Surrogate-model predictions

Q: What does surrogate r²SCAN+rVV10 give for MoS2(0001) (P6_3/mmc) on a ZnGeN2(010) (Pna2_1) substrate?
A: The work of separation per unit area is 0.37 J/m2.

Task: estimate the surrogate r²SCAN+rVV10 result for In(101) (I4/mmm) on a Sb2Se3(100) (Pnma) substrate (remark: this method failed a lab check: work of separation).
Answer: work of separation per unit area 0.37 J/m2

Task: estimate the surrogate r²SCAN+rVV10 result for Ni2In3(01-11) (P-3m1) on a TiC(100) (Fm-3m) substrate.
Answer: work of separation per unit area 2.37 J/m2

Q: What does surrogate r²SCAN+rVV10 give for NiS(02-21) (R3m) on a Bi2Se3(0001) (R-3m) substrate (remark: this method failed a lab check: work of separation)?
A: The work of separation per unit area is 0.43 J/m2.